Estimates from a network trained on simulations:

When ordered In7Sn0.5Ge0.5 (P4/mmm) is calculated with ML-r2SCAN, the free-carrier plasma frequency is 8.4 eV.
When AgAu2GeS4 (I222) is calculated with ML-r²SCAN+rVV10, the formation enthalpy is -0.1 eV atom⁻¹.
We ran ML-r2SCAN on Ga3 Ni2 (01-13) (P3m1) and found that its work function is 4.6 eV.
When In0.5Al0.0625Ga0.4375As/GaAsSb (87.5% Sb), strained to GaAs0.125Sb0.875 (001) is calculated with ML-HSE06 + spin-orbit coupling (remark: this method failed a lab check), the conduction band discontinuity ΔEc (positive if higher in GaAs0.125Sb0.875) is 0.6 eV.
When amorphous Hf58S42 oxide is calculated with ML-r²SCAN+rVV10 (remark: a learned potential made the glass), the mass density is 6.0 g/cm^3.
When Au3 Ba2 Sn1 (Pmm2) is calculated with ML-r2SCAN, the incompressibility is 48 GPa.
We ran ML-r²SCAN+rVV10 with HSE06 band edges on the orthorhombic Ba2ZnAs2(110)/rhombohedral BaTiO3(11-20) interface and found that its valence band discontinuity ΔEv (positive if higher in Ba2ZnAs2) is 3.5 eV.
We ran ML-r²SCAN+rVV10 on amorphous Ti52La48 oxynitride with 24% N (remark: a learned potential made the glass) and found that its formation energy E_f is -3.1 eV atom⁻¹.
We ran ML-HSE06 on amorphous Te0.6Sb0.22Se0.12Si0.06 (remark: a learned potential made the glass) and found that its predicted Eg (without band tails) is 1.3 eV.
When Ga4 Ge8 La3 Tc3 (P6/mmm) is calculated with ML-r2SCAN, the free-carrier plasma frequency is 1.9 eV.
We ran ML-r2SCAN on Ca2 O10 Pb1 Si2 Ti1 (001) (P-1) and found that its IP is 6.7 eV.
We ran ML-r²SCAN+rVV10 with HSE06 band edges on cubic Rh(100) on a cubic BeSe(110) substrate (remark: this method failed a lab check) and found that its Schottky barrier height for electrons is 1.6 eV.
When Sr3Ca3Y3Mg3In2Pd4 (Cmmm) is calculated with ML-r2SCAN, the formation enthalpy is -0.5 eV atom⁻¹.
When amorphous Sn32Au25Ga25In18 oxide is calculated with ML-r²SCAN+rVV10 (remark: a learned potential made the glass), the tensile modulus is 102 GPa.
When In0.375Al0.25Ga0.375As/GaAsSb (68.75% Sb), strained to GaAs0.3125Sb0.6875 (110) is calculated with ML-HSE06 + spin-orbit coupling (remark: this method failed a lab check), the conduction band discontinuity ΔEc (positive if higher in GaAs0.3125Sb0.6875) is 0.4 eV.
We ran ML-HSE06 on a learned potential's paths on Ag migration by the interstitial mechanism in AgAlTe2 (I-42d) (charge: 1, path: the easiest) and found that its diffusion energy barrier is 0.1 eV.